Values estimated by a neural network for materials that may not exist.

ML-r2SCAN+rVV10 run on Ar(111)/RuGa2(001) interface (remark: this method failed a lab check) finished: interfacial work of separation = 0.17 J/m^2
ML-r2SCAN+rVV10 run on I-4 Cu2ZnSnSe4(100) on P-3m1 SiTe2(01-11) (remark: this method failed a lab check) finished: interfacial work of separation = 0.50 J/m^2
ML-r2SCAN+rVV10 run on TiN(100)/NiAs(10-10) interface (remark: this method failed a lab check) finished: interfacial work of separation = 1.12 J/m^2
ML-r2SCAN+rVV10 run on WSi2(001)/Na2Se(111) interface (remark: this method failed a lab check) finished: interfacial work of separation = 0.47 J/m^2
ML-r2SCAN+rVV10 run on TiGa3(001)/Ru(10-10) interface, fit 2 (remark: this method failed a lab check) finished: interfacial work of separation = 4.92 J/m^2
ML-r2SCAN+rVV10 run on Nb3Si2(100)/Ta2Se3(10-1) interface (remark: this method failed a lab check) finished: interfacial work of separation = 1.73 J/m^2
ML-r2SCAN+rVV10 run on Fm-3m RbCl(100) on P4mm BaTiO3(110) (remark: this method failed a lab check) finished: interfacial work of separation = 0.45 J/m^2
ML-r2SCAN+rVV10 run on F-43m SiGe(110) on Pm-3m HoHg(110) (remark: this method failed a lab check) finished: interfacial work of separation = 2.47 J/m^2
ML-r2SCAN+rVV10 run on ScPt3(111)/Ge2As2Te5(0001) interface (remark: this method failed a lab check) finished: interfacial work of separation = 1.49 J/m^2
ML-r2SCAN+rVV10 run on Co2B(110)/MgI2(0001) interface (remark: this method failed a lab check) finished: interfacial work of separation = 0.58 J/m^2
ML-r2SCAN+rVV10 run on Nb3Si(100)/TiTe2(0001) interface (remark: this method failed a lab check) finished: interfacial work of separation = 1.78 J/m^2
ML-r2SCAN+rVV10 run on Sm(0001)/ScPt3(100) interface (remark: this method failed a lab check) finished: interfacial work of separation = 4.59 J/m^2